Within ML-r²SCAN, La8CoRh2 [C2/m] is found to have a plasma energy ħω_p of 2.2 eV. NaCd2AlO4 [Pmn21] was studied in ML-r²SCAN, where its bulk elastic modulus equals 97 GPa. Within ML-r²SCAN, a dilute Ge solute in Cu [Fm-3m] is found to have a solution energy E_sol (elemental solute reference) of 0.1 eV. Within ML-r2SCAN+rVV10, Cu2Hg3S4 [C2/c] is found to have an electron band mass of 0.19 mₑ. Within ML-r2SCAN+rVV10, NiAl (110) on ζ-Fe2N-type Mo2C (101) (remark: this method failed a lab check) is found to have a work of interfacial separation per unit area of 3.3 J m-2. Within ML-r²SCAN, crystalline HfCd/a-ZrO2, with 7 O/nm² at the interface (remark: a learned potential made the glass) is found to have an unrelaxed W_sep of 3.9 J m-2. Within ML-HSE06, Sr2La3NdCu2O10 [Amm2] (remark: 4f levels left out) is found to have a predicted band gap of 3.3 eV. an amorphous SiO2–HfO2 dielectric stack incorporating a layer of Ca–Ce–O with cation fractions of 75% Ca and 25% Ce was studied in ML-r²SCAN (remark: a learned potential made the glass; this method failed a lab check; the HfO2 is largely crystalline), where its ΔV_th equals -0.75 V. Substitutional Sb on the Ge site (Sb_Ge) in Cu2CdGeSe2S2 [Fmm2] was studied in ML-r2SCAN with HSE06 band edges (remark: further charges may be stable), where its trap level E_t − E_v (0/-) equals 1.2 eV. V16NSe15 [Cm] was studied in ML-r²SCAN, where its static dielectric constant equals 17. Within ML-r2SCAN with HSE06's shift, melt-quenched amorphous Si22.3Ge11O66.7 (remark: a learned potential made the glass; this method failed a lab check) is found to have a predicted Tauc-plot optical bandgap of 5.9 eV. crystalline ZrAlC2/a-ZrO2 was studied in ML-r²SCAN (remark: a learned potential made the glass; this method failed a lab check), where its effective work function (EWF) equals 3.7 eV.